Formula & Symmetry & Functional & Interband ε2 (2 eV) \\
\hline
Pd12AuIn3 & P4/mmm & ML-r2SCAN meta-GGA & 18.2 \\
CaInAsN & P4/nmm & ML-r2SCAN meta-GGA & 2.06 \\
Mo2Cr2C3 & Cmmm & ML-r2SCAN meta-GGA & 25.7 \\
ScHf$_{2}$Te$_{4}$ & C2/m & ML-r2SCAN+rVV10 & 7.0 \\
Zr$_{2}$MnFeSi$_{2}$ & Pmc2$_{1}$ & ML-r2SCAN meta-GGA & 21.0 \\
Ca$_{3}$Ni$_{7}$Al$_{4}$ & C2/m & ML-r2SCAN meta-GGA & 15.3 \\
La$_{4}$SiAuTe$_{2}$ & Cmcm & ML-r2SCAN+rVV10 & 8.0 \\
Ca$_{2}$Ni$_{3}$CoGe$_{4}$ & P-4m2 & ML-r2SCAN meta-GGA & 13.1 \\